| formula | symmetry | theory | remark | estimated lowest direct bandgap including spin-orbit interaction [eV] |
|---|---|---|---|---|
| Rb2ZrW3O12 | R-3m | ML-HSE06 | - | 3.88 |
| Mg2ZrO4 | Cmmm | ML-HSE06 | - | 5.45 |
| Ca5NdHfBeCr2N10 | P3m1 | ML-r2SCAN | 4f levels left out | 0.46 |
| Rb2Na2ZnSb2 | R-3m | ML-HSE06 | - | 1.37 |
| K2HfAg2O4 | I-4 | ML-r2SCAN | - | 2.26 |
| CaCu3O(PO4)3 | P21/m | ML-r2SCAN | - | 0.37 |
| NaTi2F9 | Pnma | ML-HSE06 | - | 6.29 |
| Rb2SeI6 | Fm-3m | ML-r2SCAN+rVV10 | - | 1.03 |
| Ca6N3HF2 | P-3m1 | ML-HSE06 | - | 3.15 |
| Cs2RbGaSb2 | Ibam | ML-r2SCAN+rVV10 | - | 0.98 |
| RaBiPO6 | P312 | ML-r2SCAN | - | 2.24 |
| Ba8Sc4Nb3SbO24 | C2 | ML-HSE06 | - | 4.53 |
| Rb3NdTa2O8 | P-3m1 | ML-HSE06 | 4f levels left out | 5.91 |
| Li4PbPdO6 | C2 | ML-r2SCAN | - | 2.34 |
| TlNa2RhBr6 | R-3 | ML-HSE06 | - | 2.50 |
| RbCd(HF2)F4 | P-1 | ML-HSE06 | - | 4.26 |
| Ta5Sb4Te6I30 | Imma | ML-r2SCAN+rVV10 | - | 0.46 |
| La17Bi6InO36 | P1 | ML-HSE06 | - | 3.55 |
| SrTh2N3F | R-3m | ML-r2SCAN+rVV10 | - | 1.91 |
| FrCsO2 | C2/c | ML-HSE06 | - | 2.99 |
| K3ScTe3 | C2/m | ML-r2SCAN+rVV10 | - | 2.16 |
| K3Sc3HfS8 | R-3m | ML-r2SCAN | - | 1.91 |
| AgIO3 | Pbca | ML-HSE06 | - | 3.73 |
| Mg33Zn3SnSe38 | P3m1 | ML-GW (G0W0@r2SCAN) | - | 2.54 |
| ordered Ba0.5Sr0.5Cl2 | P4/mmm | ML-HSE06 | - | 6.38 |
| SrSi2SnTe5S | Cmcm | ML-r2SCAN+rVV10 | - | 1.31 |
| Ag3Sb7O9S3 | P63 | ML-HSE06 | - | 2.52 |
| Cs2Rb2OI2 | I4/mmm | ML-r2SCAN+rVV10 | - | 1.50 |
| LiTeO2Cl | P21/m | ML-HSE06 | - | 4.37 |
| PdTh2S4 | Fdd2 | ML-r2SCAN+rVV10 | - | 1.05 |
| La4YN5 | I4/m | ML-HSE06 | - | 0.67 |
| Al6As4O15 | P-1 | ML-r2SCAN | - | 4.44 |